Estimated by a model fitted to DFT

| Formula | Space group | Case | Theory | Remark | Result |
|---|---|---|---|---|---|
| 3C-silicon carbide | - | migration of the Hf interstitial, doubly positive | estimated r²SCAN | - | migration barrier 1.93 eV |
| bixbyite In2O3 | Ia-3 | Ta on In's site next to W on In's site | ML-HSE | shallow levels aren't counted | (5+/4+) thermodynamic transition level below the conduction band edge 0.59 eV |